Approximate values from a learned model for materials that may not exist

BiIn2Se4 [P4/nnc], interstitial H; ML-r2SCAN+rVV10 with HSE06 band edges (remark: further charges may be stable); transition level above valence band (+1/0): 1.35 eV